Estimated by a model fitted to DFT

At the ML-predicted r²SCAN+rVV10 level, MoP$_2$(010) [Cmc2$_1$] on top of GeTe(110) [Fm$\bar{3}$m] (remark: this method failed a lab check: work of separation) shows a work of separation of 0.57 J/m².
At the ML-predicted r²SCAN+rVV10 level, AgMg(110) in contact with LiF(110) (remark: this method failed a lab check: a work of adhesion's change between two substrates) shows a work of separation of 0.68 J/m².
At the ML-predicted r²SCAN+rVV10 level, YAg(110) [Pm$\bar{3}$m] on top of Sr(0001) [P6$_3$/mmc] shows a work of separation of 1.27 J/m².
At the ML-predicted r²SCAN+rVV10 level, I4/mmm Ca4Sb2O(001) on P213 RuSi(100) shows a work of separation of 2 J/m².
According to ML-predicted r²SCAN+rVV10, Ta$_2$N(10$\bar{1}$0) [P$\bar{3}$1m] on top of NbGa$_3$(112) [I4/mmm] has a work of separation of 3.64 J/m².
According to ML-predicted r²SCAN+rVV10, GaN(11$\bar{2}$0) [P6$_3$mc] on top of Ba$_3$GeO(010) [Pnma] has a work of separation of 1.13 J/m².
According to ML-predicted r²SCAN+rVV10, Mo$_3$Ga(100) [Pm$\bar{3}$n] on top of Bi$_2$Ru$_2$O$_7$(110) [Fd$\bar{3}$m] has a work of separation of 3.89 J/m².
According to ML-predicted r²SCAN+rVV10, NaI(110) [Fm$\bar{3}$m] on top of BaB$_2$Se$_6$(001) [Cmce] has a work of separation of 0.26 J/m².
According to ML-predicted r²SCAN+rVV10, Ia-3 Ho2O3(110) on Ia-3 Y2O3(110) has a work of separation of 3.02 J/m².
According to ML-predicted r²SCAN+rVV10, TaN(10$\bar{1}$1) [P$\bar{6}$m2] on top of HoRh(110) [Pm$\bar{3}$m] has a work of separation of 3.5 J/m².
According to ML-predicted r²SCAN+rVV10, Pmc21 AlGaN2(010) [wurtzite (10-10)] on P2/c ScTaO4(010) has a work of separation of 1.84 J/m².
According to ML-predicted r²SCAN+rVV10, Pnma SnSe(100) on I4/mmm Pr2O2Te(101) has a work of separation of 0.59 J/m².
According to ML-predicted r²SCAN+rVV10, I4/m Nb4N5(001) on P4/mbm YB4(001) has a work of separation of 3.4 J/m².
At the ML-predicted r²SCAN+rVV10 level, Immm Nb3B4(001) on Pm-3n Nb3Au(100) shows a work of separation of 4.54 J/m².
According to ML-predicted r²SCAN+rVV10, Pd$_3$S(001) [Cmcm] on top of CaMg$_2$Sb$_2$(10$\bar{1}$1) [P$\bar{3}$m1] (remark: this method failed a lab check: work of separation) has a work of separation of 1.95 J/m².
According to ML-predicted r²SCAN+rVV10, Pm-3m VIr3(111) on P-3m1 BaMg2As2(0001) (remark: this method failed a lab check: work of separation) has a work of separation of 1.84 J/m².
At the ML-predicted r²SCAN+rVV10 level, Pt$_2$Te$_3$(0001) [R$\bar{3}$m] on top of Pt$_2$Si(101) [I4/mmm] shows a work of separation of 1.62 J/m².
At the ML-predicted r²SCAN+rVV10 level, YCu$_5$(10$\bar{1}$0) [P6/mmm] on top of Sr$_2$Ge(001) [Pnma] (remark: this method failed a lab check: work of separation) shows a work of separation of 1.64 J/m².
At the ML-predicted r²SCAN+rVV10 level, ZrMo$_2$(110) [Fd$\bar{3}$m] on top of LaAlO$_3$(11$\bar{2}$0) [R$\bar{3}$c] (remark: this method failed a lab check: work of separation) shows a work of separation of 2.44 J/m².
According to ML-predicted r²SCAN+rVV10, TaIrTe$_4$(001) [Pmn2$_1$] on top of Ag$_3$AsS$_4$(010) [Pmn2$_1$] (remark: this method failed a lab check: work of separation) has a work of separation of 0.4 J/m².
At the ML-predicted r²SCAN+rVV10 level, LaSn$_3$(100) [Pm$\bar{3}$m] on top of AlP(100) [F$\bar{4}$3m] (remark: this method failed a lab check: work of separation) shows a work of separation of 1.48 J/m².
At the ML-predicted r²SCAN+rVV10 level, Pt(110) [Fm$\bar{3}$m] on top of Na(110) [Im$\bar{3}$m] shows a work of separation of 2.24 J/m².
According to ML-predicted r²SCAN+rVV10, I41/amd MoB(001) on Fd-3m LuRh2(111) has a work of separation of 4.77 J/m².
At the ML-predicted r²SCAN+rVV10 level, WSi$_2$(001) [I4/mmm] on top of RbHoS$_2$(10$\bar{1}$1) [R$\bar{3}$m] (remark: this method failed a lab check: work of separation) shows a work of separation of 0.77 J/m².
At the ML-predicted r²SCAN+rVV10 level, Cu(110) [Fm$\bar{3}$m] on top of AlGaN$_2$(100) [Pmc2$_1$] [wurtzite (11-20)] (remark: this method failed a lab check: work of separation) shows a work of separation of 1.88 J/m².
At the ML-predicted r²SCAN+rVV10 level, W(110) [Im$\bar{3}$m] on top of TiRu(111) [Pm$\bar{3}$m] shows a work of separation of 4.96 J/m².
According to ML-predicted r²SCAN+rVV10, Fm-3m YSe(100) on Pm-3m NbO(100) has a work of separation of 2.06 J/m².
According to ML-predicted r²SCAN+rVV10, TaRuSb(110) [F$\bar{4}$3m] on top of Sr$_2$SnS$_4$(100) [Ama2] has a work of separation of 1.53 J/m².
According to ML-predicted r²SCAN+rVV10, Ag(001) in contact with Ta$_3$N$_5$(110) (remark: this method failed its lab check) has a work of separation of 1.1 J/m².
At the ML-predicted r²SCAN+rVV10 level, IrGe(001) [Pnma] on top of ScSb(100) [Fm$\bar{3}$m] shows a work of separation of 1.57 J/m².
At the ML-predicted r²SCAN+rVV10 level, YGe$_3$(001) [Cmcm] on top of RbTmS$_2$(0001) [R$\bar{3}$m] (remark: this method failed a lab check: work of separation) shows a work of separation of 0.29 J/m².
According to ML-predicted r²SCAN+rVV10, Ta$_5$B$_6$(010) [Cmmm] on top of VP(10$\bar{1}$0) [P6$_3$/mmc] has a work of separation of 4.44 J/m².